Estimates for ideal, clean interfaces

According to estimated r²SCAN+rVV10, AuSn4 (001) on Bi4Se3 (0001) has a work of interfacial separation of 0.48 J/m².
According to estimated r²SCAN+rVV10, Cr3C2 (001) on Nd2O3 (0001) (remark: this method failed a lab check: work of separation) has a work of interfacial separation of 1.93 J/m².
According to estimated r²SCAN+rVV10, P63/mmc Dy(0001) on P6/mmm YGa2(0001) has a work of interfacial separation of 2.71 J/m².
At the estimated r²SCAN+rVV10 level, SrSi6N8 (100) on Ca2Sn (100) shows a work of interfacial separation of 1.91 J/m².
At the estimated r²SCAN+rVV10 level, Nb3Te (110) on PrCd (110) shows a work of interfacial separation of 2.88 J/m².
At the estimated r²SCAN+rVV10 level, YIr2 (111) on CdCN2 (01-12) (remark: this method failed a lab check: work of separation) shows a work of interfacial separation of 1.79 J/m².
According to estimated r²SCAN+rVV10, Hf2Te (001) on AuZn (110) has a work of interfacial separation of 1.42 J/m².
According to estimated r²SCAN+rVV10, CuTe (001) on Zr2InN (0001) has a work of interfacial separation of 2.34 J/m².
According to estimated r²SCAN+rVV10, Li2Te (111) on Ba4Ta2O9 (0001) has a work of interfacial separation of 0.9 J/m².
At the estimated r²SCAN+rVV10 level, Cr3C2 (101) on BaPdS2 (110) (remark: this method failed a lab check: work of separation) shows a work of interfacial separation of 1.79 J/m².
At the estimated r²SCAN+rVV10 level, Im-3m K(111) on Fm-3m Ni(111) shows a work of interfacial separation of 1.28 J/m².
At the estimated r²SCAN+rVV10 level, TiB2 (10-11) on Cd (0001) shows a work of interfacial separation of 1.59 J/m².